Predictions of a model fitted to DFT for possibly hypothetical materials (not simulated directly):

When amorphous Ti28B8S25Te39 is calculated with ML-r2SCAN meta-GGA (remark: a learned potential made the glass), the static dielectric constant is 21.9.
We ran ML-r2SCAN meta-GGA on the Ca-Al-Ir compound CaAl4Ir2 [I4/mmm, no. 139] and found that its bulk modulus is 135 GPa.
When the NbS2–monolayer MoTe2 interface is calculated with ML-r²SCAN+rVV10 with HSE06 band edges (remark: this method failed a lab check), the electron barrier is 1.41 eV.
When amorphous boron-tellurium (33 at.% B and 67 at.% Te) is calculated with ML-r2SCAN meta-GGA (remark: a learned potential made the glass; the modulus is about 15% above a fully relaxed glass's), the Young's modulus is 24.3 GPa.
When potassium americium fluoride (KAm2F8) [C2/m, no. 12] is calculated with ML-r2SCAN meta-GGA, the estimated band gap is 0.00 eV.
We ran ML-r2SCAN meta-GGA on the La-Pd-Al compound LaPd2Al2 [I4/mmm, no. 139] and found that its bulk modulus is 101 GPa.
When LaB3F12 [P63/m, no. 176] is calculated with ML-r2SCAN meta-GGA, the formation energy is -3.43 eV/atom.
We ran ML-r2SCAN meta-GGA on the (10-14) surface of MnK3O3Se [R3c, no. 161] and found that its ionization energy is 3.24 eV.
We ran ML-r2SCAN meta-GGA on the interface between GaW and a-ZrO2, with 2 O/nm² at the interface (remark: a learned potential made the glass) and found that its unrelaxed work of separation is 1.98 J/m².
We ran ML-r2SCAN meta-GGA on TiW5Ge2 [Pmma] and found that its formation energy is -0.08 eV/atom.
We ran ML-r²SCAN+rVV10 on a-P-Ta-Al-O (cation ratio P:Ta:Al = 62:30:8) (remark: a learned potential made the glass) and found that its Young's modulus is 64 GPa.
When the (010) surface of NaCaN3H6 [P21/c, no. 14] (from the bulk band edges) is calculated with ML-HSE06 hybrid DFT, the ionization energy is 4.82 eV.
We ran ML-r2SCAN meta-GGA on the O impurity in HCP Co at T = 750 K and found that its free energy of segregation to grain boundaries is -0.87 eV.
We ran ML-r2SCAN meta-GGA on rubidium thallium calcium chloride (Rb2Tl2CaCl6) [C2/m, no. 12] and found that its mean electron effective mass is 0.75 m_e.
When amorphous Si68Al26Y6 oxide is calculated with ML-r2SCAN meta-GGA (remark: a learned potential made the glass), the formation energy is -3.00 eV/atom.
We ran ML-r²SCAN+U on magnesium zirconium vanadium oxide (MgZrV2O6) [P1, no. 1] and found that its mean electron effective mass is 14.1 m_e.
When the Ge0.0625Si0.9375/ZnTe0.625S0.375 interface, strained to In0.1875Al0.1875Ga0.625As (110) is calculated with ML-HSE06 with spin–orbit coupling (remark: this method failed a lab check), the electron barrier from the first layer into the second is 0.68 eV.
We ran ML-r²SCAN+rVV10 on Sc2Ni2Zn [Immm] and found that its formation energy is -0.48 eV/atom.
When Mo3As4 [P63/m] is calculated with ML-HSE06 hybrid DFT, the estimated band gap is 0.00 eV.
We ran ML-r2SCAN meta-GGA on K2B12F12·2H2O [P21/c, no. 14] and found that its electronic permittivity by r2SCAN is 2.21.
When amorphous SiO2/HfO2 with a mixed-oxide dipole layer (50% Ho, 50% Na) is calculated with ML-r2SCAN meta-GGA (remark: a learned potential made the glass; this method failed a lab check; the HfO2 is largely crystalline), the threshold shift is -1.061 V.
We ran ML-r2SCAN meta-GGA on the (023) surface of Pd2Ni4S3O15 [Cmcm, no. 63] and found that its surface energy is 0.84 J/m2.
When the Nb–B exchange defect in niobium boride (Nb5B3) [I4/mcm, no. 140] (charge: 0) is calculated with ML-r2SCAN meta-GGA, the energy to exchange two nearby atoms is 5.20 eV.
When a-Si-Y-O (cation ratio Si:Y = 54:46) is calculated with ML-r²SCAN+rVV10 (remark: a learned potential made the glass), the Young's modulus is 91 GPa.
We ran ML-HSE06 hybrid DFT on W on Ta's site in Li2TaNbO6 [R3] (remark: further charges may be stable) and found that its transition level above valence band (+1/0) is 4.16 eV.
When amorphous germanium-antimony-tellurium (37 at.% Ge, 35 at.% Sb and 28 at.% Te) is calculated with ML-r²SCAN with HSE06's shift (remark: a learned potential made the glass; this method failed a lab check), the estimated Tauc gap is 0.27 eV.
When Cr3GaO6 [Pnma] (at 300 K) is calculated with ML-r²SCAN+U, the isotopically pure lattice thermal conductivity is 20.2 W/(m K).
We ran ML-r²SCAN+rVV10 on amorphous Sn41Al36Ga23 oxide (remark: a learned potential made the glass) and found that its formation energy is -2.27 eV/atom.
When La2NHCl2 [Ibam, no. 72] is calculated with ML-HSE06 hybrid DFT, the estimated band gap is 3.81 eV.
When BiBe3AsTe3 [Pmn21, no. 31] is calculated with ML-HSEsol, the electronic permittivity is 9.6.
When an amorphous SiO2–HfO2 dielectric stack whose strontium oxide interlayer contains 10.9×10¹⁴ cations per square centimetre is calculated with ML-r2SCAN meta-GGA (remark: a learned potential made the glass; this method failed a lab check; the HfO2 is largely crystalline), the threshold shift is -1.148 V.
When the Ru(11-20)–monolayer α-In2Se3 (tetrahedral In down) interface is calculated with ML-r²SCAN+rVV10, the unrelaxed work of separation is 4.91 J/m².